# Neural-network predictions for possibly hypothetical materials

Cd₂GeP₄ (space group Pnma), nitrogen incorporated on the phosphorus sublattice, in the growth environment that most promotes this defect by ML-r2SCAN with HSE06 band edges (remark: further charges may be stable) → formation energy with Fermi level in mid gap 1.83 eV
ML MoSSe (Se side down)/Cd(0001) by ML-r2SCAN+rVV10 → unrelaxed work of separation 0.46 J/m²
Zn₂SnSiP₄ (space group I4̄) by ML-DFT (r2SCAN) → electron effective mass 0.44 electron masses
Ba2ZnMoO6 (space group Fm-3m), (110) surface by ML-DFT (r2SCAN) → ionization energy 5.69 eV
BaAg₂SiO₄ (space group I222) by ML-hybrid DFT (HSE06) → estimated band gap 2.02 eV
ZrCu₄Zn₈ (space group R3̄m) by ML-DFT (r2SCAN) → phonon-limited resistivity at 300 K 23.5 μΩ cm
LiAlSn₂F₁₂ (space group P1̄) by ML-r2SCAN and HSE06 → electronic permittivity 2.05
AgZr₆Fe₂ (space group Immm), neutral silver vacancy defect, Ag-rich conditions by ML-DFT (r2SCAN) → formation energy 1.40 eV
Rb3HgPb2Cl3O3 (space group C2) by ML-r2SCAN+rVV10 → shear modulus 10.9 GPa
WGe₂ on ZnO(0001̄) by ML-DFT (r2SCAN) → interface energy 1.35 J/m²
Ni₃Ta₄ (space group Im3̄m) by ML-DFT (r2SCAN) → estimated band gap 0.00 eV
junction between GaSb and In₀.₈₇₅Al₀.₁₂₅As₀.₆₈₇₅P₀.₃₁₂₅, pseudomorphic on InP(110) by ML-HSE06 with spin–orbit coupling (remark: this method failed a lab check) → hole barrier from the first layer into the second 0.98 eV